Estimates, from a fitted model

Columns: ML-estimated thermal conductivity [W/(m K)]; ML-estimated elastic modulus E [gigapascals]; ML-estimated compression modulus [gigapascals]
Y0.28In1.72O3, 4.61 167 177
LiY0.51Lu0.49F4 (I41/a), 4.29 95 85
MnPTe3, 3.39 36.8 28.4
Na0.99Tl0.01NdO2, 3.04 122 86
LiCeCd16Si2Sn7, 2.99 61 53
HfCdP2, 4.75 114 90
Na3MnVSe6, 0.89 26.4 25.2
Al0.15In0.85As, 6.7 74 62